Surrogate-model predictions

## hexagonal Pd2Si(0001)/cubic SrHg(111)
ML-predicted r2SCAN+rVV10 results
work of separation: 1.95 J/m^2

## monoclinic YNbO4(010)/TiO2(101) [I4_1/amd]
ML-predicted r2SCAN+rVV10 results
work of separation: 0.5 J/m^2

## Rh(111) on SnO2-ended BaSnO3(001) (cubic perovskite structure)
ML-predicted r2SCAN+rVV10 results
remark: this method failed a lab check: a work of adhesion's change between two substrates
work of separation: 1.98 J/m^2

## P6/mmm YSi2(10-10) on I41md NbP(103)
ML-predicted r2SCAN+rVV10 results
work of separation: 1.84 J/m^2

## monoclinic Ta6S(10-1)/rutile IrO2(100)
ML-predicted r2SCAN+rVV10 results
work of separation: 5.41 J/m^2

## delafossite PtCoO2(01-12)/cubic AlAs(110)
ML-predicted r2SCAN+rVV10 results
remark: this method failed a lab check: work of separation
work of separation: 1.27 J/m^2

## trigonal TiS2(0001)/rocksaline MgMoN2(0001)
ML-predicted r2SCAN+rVV10 results
work of separation: 2.03 J/m^2

## monoclinic Nb2Se3(10-1)/tetragonal BaTiO3(110)
ML-predicted r2SCAN+rVV10 results
remark: this method failed a lab check: work of separation
work of separation: 0.7 J/m^2

## cubic ZrRu(100)/tetragonal TiSb2(112)
ML-predicted r2SCAN+rVV10 results
work of separation: 3.49 J/m^2

## P6/mmm NbB2(10-11) on Fddd RuAl2(001)
ML-predicted r2SCAN+rVV10 results
remark: this method failed a lab check: work of separation
work of separation: 2.83 J/m^2

## orthorhombic PtGeSe(100)/matlockite-type PbBrF(001)
ML-predicted r2SCAN+rVV10 results
work of separation: 0.41 J/m^2

## hexagonal AuSn(0001)/fcc Cu(100)
ML-predicted r2SCAN+rVV10 results
work of separation: 2.56 J/m^2